About these data: all values are estimated by a machine-learned model of the named method and are neither calculated nor measured. Some random noise has been added.

With exchange and correlation described by ML-predicted r2SCAN, the segregation energy for a single Mg atom replacing Ge at the Os/Ge(111) interface (remark: an idealized interface) is about -2.3 eV.
Q: What is the ML-predicted r2SCAN interface segregation energy for one Pt atom in an interstitial position at the boundary between Si(001) and a film of Yb (remark: an idealized interface)? A: about -3.53 eV.
Note on interstitial H located at the Si(111)/NbPt2 boundary (remark: an idealized interface): segregation energy with ML-predicted r2SCAN is -0.42 eV.
Evaluating the segregation energy for Zr at an interstitial site at the ZrGe (FeB type)/Si(111) interface (remark: an idealized interface) with ML-predicted r2SCAN gives about -1.3 eV.
Property: segregation energy (minimum dopant energy over interface sites minus its energy within the semiconductor); system: Zr on Si(111) with interstitial Co at the interface (remark: an idealized interface); ML-predicted r2SCAN value: -2.2 eV.
For the segregation energy per dopant atom for Mo at an interstitial site sitting between the K film and the Si(111) surface (remark: an idealized interface), the ML-predicted r2SCAN value is -1.4 eV.
For reference, the ML-predicted r2SCAN dopant segregation energy (best interface site relative to the semiconductor interior, negative if the interface is preferred) for the Os/Si(110) interface with an extra W atom between lattice sites (remark: an idealized interface) is -2.0 eV.
In the ML-predicted r2SCAN description of Sb on a host lattice site at the interface of a-Si0.7Ge0.3O2 on Si(001) (remark: an idealized interface; a learned potential made the glass), the segregation energy (best interface site versus semiconductor bulk, negative values favour pile-up) is about -1.3 eV.
The ML-predicted r2SCAN number for the minimum segregation energy (interface minus semiconductor interior, at the most favourable site) of the TiSi2/Ge(001) interface with P substituting for Ge (remark: an idealized interface) is about -1.5 eV.
Here the segregation energy per dopant atom for the ZrMo2/Si(001) heterointerface hosting the S-on-Si substitution (remark: an idealized interface) is given by ML-predicted r2SCAN as about -3.1 eV.
With the ML-predicted r2SCAN functional, the segregation energy (dopant energy at the best interface site minus that inside the semiconductor) for a single Hf interstitial in the interfacial region of Cu (fcc)/Si(001) (remark: an idealized interface) works out to -2.3 eV.
The entry for an interstitial Co atom at the interface of Hf4CuSi4 on Si(001) (remark: an idealized interface) records the ML-predicted r2SCAN solute segregation energy (energy with the dopant at its preferred interface site less that with it in the semiconductor) as -2.7 eV.
The short answer is that the ML-predicted r2SCAN interfacial segregation energy for a-SiO2 on Si(001) with B on a host lattice site at the interface (remark: an idealized interface; a learned potential made the glass) is about -0.4 eV.
ML-predicted r2SCAN segregation energy per atom (most stable interface position minus a position inside the semiconductor) for Mg at a site normally held by Si where K meets Si(111) (remark: an idealized interface): -1.9 eV.
If you need the segregation energy (energy change on moving the dopant from inside the semiconductor to its most stable interface site) for a substitutional S atom at the interface between Ta2AlC and Si(111) (remark: an idealized interface), ML-predicted r2SCAN gives about -2.3 eV.
